# Values estimated by a neural network for known or invented materials (not simulated directly)

1. Na₂MgF₄ (P3m1): ML-r2SCAN and HSE06 electronic permittivity 1.86
2. CuCeO3 (P-1): ML-HSE06, on the structure from r2SCAN+U electronic permittivity 5.56